Estimates for ideal, clean interfaces

Formula & Functional & Remark & Result \\
\hline
tetragonal CuMnAs(100)/monoclinic tantalum ditelluride (20$\bar{1}$) & ML-r2SCAN+rVV10 & - & interface separation energy 0.97 J/m^2 \\
CrB-type tantalum monoboride (010)/L12 NbRh$_{3}$(110) & ML-r2SCAN+rVV10 & - & interface separation energy 5.78 J/m^2 \\
TiO2-terminated cubic perovskite-type strontium titanate (001)/zirconium(0001) interface & ML-r2SCAN+rVV10 & this method failed a lab check: a work of adhesion's change between two substrates & work of interfacial separation per unit area 2.85 J/m^2 \\
hexagonal Ti$_{2}$GaC(0001)/orthorhombic potassium peroxide (111) & ML-r2SCAN+rVV10 & this method failed a lab check: work of separation & interface separation energy 0.48 J/m^2 \\